Read every value below as a machine-learned estimate of what the stated method would give, not as a calculation or measurement. Some random noise has been added.

For one Hf atom in place of a host Si atom and the Nb_i defect side by side in SiGe, the pair binding strength (energy by which the neutral pair lies below its separate neutral constituents) expected from surrogate HSE06 is 1.2 eV.
Question: For interstitial Zr in the first coordination shell of substitutional Ca in silicon (remark: all defects neutral), what is the defect-defect binding energy in surrogate HSE06? Answer: about 2.9 eV.
In the surrogate HSE06 description of one Au atom in an interstitial position next to the Zn interstitial in SiGe (F-43m) (remark: all defects neutral), the pairwise binding energy is about 1.0 eV.
If surrogate HSE06 is used for a vacancy with two In and one Al on neighbouring lattice sites in Si (Fd-3m), the resulting total neutral-cluster binding energy is about 4.6 eV.
For the Zr interstitial attached to the Bi4V complex in Si (Fd-3m) (remark: all defects neutral), the stepwise interstitial binding energy expected from surrogate HSE06 is 0.8 eV.
System: the nearest-neighbour configuration of the Ru_i defect and Ti on the Si sublattice in silicon; functional: surrogate HSE06; binding energy (energy released when two neutral defects form a neutral pair): about 1.3 eV.
Applied to the defect in Si (Fd-3m) made by adding a single Pd interstitial to the BiV cluster (remark: all defects neutral), surrogate HSE06 gives the stepwise interstitial binding energy as 2.7 eV.
Evaluating the full dissociation energy (cost of separating the cluster into a vacancy and individual dopants, all neutral) for the vacancy-dopant cluster Mg3SbV in Ge (Fd-3m) with surrogate HSE06 gives about 4.9 eV.
In this work, the pairing energy (isolated neutral defects minus neutral pair, positive if bound) for the 1NN complex of B at a site normally held by Si with one Se atom in place of a host Ge atom in SiGe, ordered as zinc blende (the real alloy is random) at the surrogate HSE06 level is 1.4 eV.
Surrogate HSE06 | a complex of Sb at a site normally held by Ge and Cr at a site normally held by Si at nearest-neighbour separation in SiGe (F-43m) (remark: all defects neutral) | pair binding energy | 1.5 eV
If surrogate HSE06 is used for one Ag atom in an interstitial position bound to a vacant site bordered by two S in substitutional positions in Ge (Fd-3m) (remark: all defects neutral), the resulting interstitial-to-cluster binding energy is 3.0 eV.
